Values estimated by a neural network for known or invented materials.

ML-r2SCAN run on scandium arsenate (ScAsO4) in I41/amd, tetragonal, (111)-oriented surface finished: ionization energy = 7.40 eV
ML-r2SCAN run on magnesium gallium oxide MgGaO2 in Pmmn, orthorhombic finished: estimated band gap = 0.80 eV
an ML model of the study of a defect (r2SCAN, against HSE06's band edges) run on calcium hafnium oxide Ca2HfO4 in Pbam, orthorhombic, P replacing O (remark: further charges may be stable) finished: defect's formation energy in mid-gap, under the growth that favours it = 3.36 eV
ML-r2SCAN+rVV10 run on orthorhombic Nb2B3(010) on cubic zirconia(111), fit 2 (remark: this method failed a lab check) finished: work of separation = 2.09 J/m²
ML-r2SCAN run on Ba7Ga4As9 in Pmmn, (100) surface finished: adsorption energy of CO by r2SCAN = -0.65 eV
ML-r2SCAN+rVV10 run on glassy SnO2–ZnO–Ga2O3 (60.7 mol% SnO2, 34.6 mol% ZnO, 4.7 mol% Ga2O3) (remark: a learned potential made the glass) finished: formation energy = -1.72 eV/atom
ML-r2SCAN+rVV10 run on monolayer TiS3 on Cu(110) finished: unrelaxed work of separation = 1.51 J/m²
ML-r2SCAN run on ZrIr3/O-terminated diamond(110) interface finished: interface energy = 0.57 J/m²
ML-r2SCAN+rVV10 run on BaCd3Ga6Te4Se9 in P21 finished: formation energy = -0.77 eV per atom
ML-r2SCAN run on RbCs2TbAs2O8 in P-3m1, trigonal finished: electronic permittivity = 2.90
ML-r2SCAN run on lanthanum gallium germanide La2GaGe in P21/m, monoclinic finished: plasma frequency = 2.38 eV
ML-r2SCAN run on SrAu2Si2 in I4/mmm finished: shear modulus = 43.6 GPa
ML-RPBE run on Co-V-In compound Co2VIn2 in P-3m1, trigonal, (0001)-oriented surface finished: adsorption energy of CO by RPBE = -0.55 eV
ML-HSE06 run on ZnGa2As2S in Cmc21, orthorhombic finished: estimated band gap = 1.79 eV
ML-r2SCAN run on zirconium cobalt germanide Zr3CoGe3 in C2/m, monoclinic finished: formation energy = -0.78 eV per atom
ML-r2SCAN run on magnesium tin sulfide Mg2Sn3S8 in R-3, rhombohedral finished: mean lattice thermal conductivity with one isotope of each element at 300 K by the Boltzmann equation in r2SCAN = 5.0 W/(m K)